Q: What does ML-r2SCAN+rVV10 with HSE06 band edges give for Ti2InN(0001) (P6_3/mmc) on AgLaOS(102) (P4/nmm), lattice match 2 (remark: this method failed a lab check)?
A: The n-type Schottky barrier is 0.3 eV.

Q: What does ML-DFT (r2SCAN) give for Rh2AgCa6 in Immm, No. 71?
A: The formation enthalpy is -0.3 eV atom⁻¹.

Q: What does ML-DFT (r2SCAN) give for amorphous Ta63As37 oxide (remark: a learned potential made the glass)?
A: The estimated energy gap including band tails is 3.6 eV.

Q: What does ML-hybrid DFT (HSE06) give for H13S2N3O8 in Pnn2, No. 34?
A: The high-frequency dielectric constant is 2.3.

Q: What does ML-DFT (r2SCAN) give for Al2CaSiS6 in P1, No. 1?
A: The average electron effective mass is 1.0 mₑ.

Task: estimate the ML-DFT (r2SCAN) result for CoTi2Zr2Th in P4_12_12, No. 92.
Answer: ρ(300 K) 128 μΩ·cm

Q: What does ML-DFT (r2SCAN) give for Ga9Cu6Mg2Ca2 in P-6m2, No. 187?
A: The shear modulus μ is 42 GPa.

Task: estimate the ML-r2SCAN+rVV10 result for the (2 1 0) face of Sn2Cu6SiS9 in C2, No. 5.
Answer: surface energy γ 0.6 J/m^2

Q: What does ML-r2SCAN+rVV10 give for N30Te70 glass (at.%) (remark: a learned potential made the glass)?
A: The energy of formation from the elements is 0.1 eV atom⁻¹.

Task: estimate the ML-r2SCAN+rVV10 result for Hf2Si3 in I-4m2.
Answer: estimated electronic band gap 0.0 eV

Task: estimate the ML-hybrid DFT (HSE06) result for Ag2H3F6 in C2/c, No. 15.
Answer: estimated electronic band gap 0.2 eV

Task: estimate the ML-DFT (r2SCAN) result for LaZnAl in P-62m.
Answer: compression modulus 62 GPa

Task: estimate the ML-r2SCAN on a learned potential's paths result for migration of the O vacancy in terbium gallium garnet (Ga5Tb3O12) (ion charge: 2, path: the easiest).
Answer: migration energy 0.8 eV

Q: What does ML-r2SCAN+rVV10 give for the Ti3C2Cl2–1L-SnSe2 interface?
A: The unrelaxed work of separation W_sep is 0.2 J/m^2.

Task: estimate the ML-DFT (r2SCAN) result for Gd4Cu5Ge10 in Cmmm, No. 65.
Answer: compression modulus 96 GPa

Q: What does ML-rev-vdW-DF2 give for Hf2Sc3N4 in P-3m1, No. 164?
A: The estimated electronic band gap is 0.0 eV.